# Values estimated by a neural network for real and hypothetical materials (not first-principles results)

ML-r2SCAN+rVV10 predicts that CaAu$_2$Bi$_2$ (P2$_1$/m, no. 11) has an interband ε2 (2 eV) of 24.
ML-r²SCAN predicts that ScV$_5$B$_{12}$Pt$_2$ (P4/nmm, no. 129) has an interband ε2 (2 eV) of 22.
ML-r²SCAN gives TiPd$_4$PtAs (P4/mmm, no. 123) an interband ε2 (2 eV) of 37.
ML-r²SCAN gives Ta5Ge (R-3m) an interband ε2 (2 eV) of 26.
ML-r2SCAN+rVV10 predicts that Ba$_3$YSe$_4$ (Cmmm, no. 65) has an interband ε2 (2 eV) of 0.24.
ML-r²SCAN predicts that YScMgZn (P4mm, no. 99) has an interband ε2 (2 eV) of 17.
ML-r²SCAN predicts that Au$_{12}$Al$_6$Sn (Pm, no. 6) has an interband ε2 (2 eV) of 21.
ML-r²SCAN predicts that Pd$_2$Al$_3$ (P$\bar{3}$m1, no. 164) has an interband ε2 (2 eV) of 13.
ML-r²SCAN predicts that MgIr$_2$Ge (P4/mmm, no. 123) has an interband ε2 (2 eV) of 16.
ML-r²SCAN predicts that Dy$_5$Si$_3$Ge (P6$_3$/mcm, no. 193) has an interband ε2 (2 eV) of 16.
ML-r²SCAN predicts that HfNb$_8$ (C2/m, no. 12) has an interband ε2 (2 eV) of 16.
ML-r²SCAN predicts that La$_2$AuIn$_3$Sn$_4$ (P$\bar{4}$m2, no. 115) has an interband ε2 (2 eV) of 25.